Machine-learning estimates for real and hypothetical materials.

1. Bi4Cu3Na3O12 [C2]: ML-HSE06 (remark: without LO-TO splitting) ω_max(Γ) 620 cm-1
2. CCa4N8Sn3 [R-3m]: ML-r²SCAN (remark: without LO-TO splitting) ω_max(Γ) 1754 cm-1
3. AlGa3N4 [Pm]: ML-r²SCAN (remark: without LO-TO splitting) ω_max(Γ) 715 cm-1
4. AsAuK2 [Cmcm]: ML-r2SCAN+rVV10 (remark: without LO-TO splitting) ω_max(Γ) 214 cm-1
5. Be3MgP8Si4 [Cc]: ML-HSEsol (remark: without LO-TO splitting) ω_max(Γ) 591 cm-1
6. FMn6O11 [Cm]: ML-r2SCAN+U (remark: without LO-TO splitting) ω_max(Γ) 737 cm-1
7. Al2BaGa2O13Sn2Sr4 [P1]: ML-r²SCAN (remark: without LO-TO splitting) ω_max(Γ) 848 cm-1
8. Cl8NiV3 [P1]: ML-r2SCAN+U (remark: without LO-TO splitting) ω_max(Γ) 325 cm-1
9. CaK2O6Ru2 [R-3m]: ML-r²SCAN (remark: without LO-TO splitting) ω_max(Γ) 729 cm-1
10. Be3CoGe4MnNi3 [P-3m1]: ML-r²SCAN (remark: without LO-TO splitting) ω_max(Γ) 478 cm-1
11. Pr3InO6 [R-3]: ML-r2SCAN+rVV10 (remark: without LO-TO splitting) ω_max(Γ) 580 cm-1
12. BeCa6Mg2Te12Zn3 [I-4]: ML-r2SCAN+rVV10 (remark: without LO-TO splitting) ω_max(Γ) 354 cm-1